{"compound": "Ti₃CrPt₂", "space_group": "No. 123", "method": "ML-r²SCAN", "degree of spin polarization of the current [%]": 3}
{"compound": "Sc₂IrIn", "space_group": "No. 225", "method": "ML-r²SCAN", "degree of spin polarization of the current [%]": 17}